ML-r2SCAN predicts that Y7Al4Si10 (Amm2) has a phonon-limited resistivity at 300 K of 41 μΩ cm. ML-PBEsol predicts that Mg6CoIn2 (P-62m) has a phonon-limited resistivity at 300 K of 24 μΩ cm. ML-PBEsol gives Ti3NiGa2N (Fd-3m) a phonon-limited resistivity at 300 K of 93 μΩ cm. ML-PBEsol predicts that SrGaO3 (Pm-3m) has a phonon-limited resistivity at 300 K of 42 μΩ cm. ML-PBEsol gives MgMnAl14 (R-3m) a phonon-limited resistivity at 300 K of 18 μΩ cm. ML-r2SCAN predicts that D011 nickel trialuminide has a phonon-limited resistivity at 300 K of 13 μΩ cm. ML-r2SCAN predicts that Ca2Fe3RuGe4 (Pm) has a phonon-limited resistivity at 300 K of 81 μΩ cm. ML-PBEsol with spin–orbit coupling predicts that YPtSi3 (I4mm) has a phonon-limited resistivity at 300 K of 25 μΩ cm. ML-r2SCAN predicts that Ag3ZnO2 (P-4m2) has a phonon-limited resistivity at 300 K of 40 μΩ cm. ML-PBEsol predicts that cubic Laves phase ScFe2 has a phonon-limited resistivity at 300 K of 20 μΩ cm. ML-r2SCAN gives SrLaSe2 (P4/mmm) a phonon-limited resistivity at 300 K of 24 μΩ cm. ML-r2SCAN predicts that Nb3Co6Pt2Au9 (P4/mmm) has a phonon-limited resistivity at 300 K of 26 μΩ cm. ML-r2SCAN predicts that Zn2In5Cd5 (C2/m) has a phonon-limited resistivity at 300 K of 15 μΩ cm. ML-r2SCAN predicts that Sr6Al6Cr8Ge9 (P-1) has a phonon-limited resistivity at 300 K of 173 μΩ cm. ML-r2SCAN gives Mg4CrRh5 (P4/mmm) a phonon-limited resistivity at 300 K of 13 μΩ cm. ML-r2SCAN gives NaSr2O (Cmme) a phonon-limited resistivity at 300 K of 12 μΩ cm. ML-PBEsol gives HfZrSi2 (Pnma) a phonon-limited resistivity at 300 K of 25 μΩ cm. ML-r2SCAN gives Ca2Sc2Mn4SnP (Immm) a phonon-limited resistivity at 300 K of 120 μΩ cm. ML-r2SCAN gives La3Fe2Si3B2 (P-3m1) a phonon-limited resistivity at 300 K of 87 μΩ cm. ML-PBEsol with spin–orbit coupling predicts that Ag2Sn3Te6As (C2) has a phonon-limited resistivity at 300 K of 88 μΩ cm. ML-r2SCAN predicts that VGa3 (I4/mmm) has a phonon-limited resistivity at 300 K of 28 μΩ cm. ML-PBEsol predicts that RuFe3In4 (Im-3m) has a phonon-limited resistivity at 300 K of 39 μΩ cm. ML-r2SCAN gives Ca2AgAu6 (P-3m1) a phonon-limited resistivity at 300 K of 18 μΩ cm. ML-r2SCAN gives HfRhFeZn (F-43m) a phonon-limited resistivity at 300 K of 42 μΩ cm. ML-r2SCAN predicts that Heusler Ni2TiAl has a phonon-limited resistivity at 300 K of 46 μΩ cm. ML-r2SCAN gives Sn4Bi (R-3m) a phonon-limited resistivity at 300 K of 16 μΩ cm. ML-r2SCAN gives SmCuN2 (P4/nmm) a phonon-limited resistivity at 300 K of 26 μΩ cm. ML-r2SCAN predicts that Y5Zn3GaRh3 (P-3m1) has a phonon-limited resistivity at 300 K of 64 μΩ cm. ML-r2SCAN gives Hf6SiNi2Pt9Rh (Cmce) a phonon-limited resistivity at 300 K of 45 μΩ cm. ML-r2SCAN predicts that Er4GaS2 (Cmcm) has a phonon-limited resistivity at 300 K of 93 μΩ cm. ML-PBEsol gives Zr2Te3S3 (Pm) a phonon-limited resistivity at 300 K of 60 μΩ cm. ML-r2SCAN predicts that Hf2MgSn2Ge3Os2 (Cmce) has a phonon-limited resistivity at 300 K of 61 μΩ cm.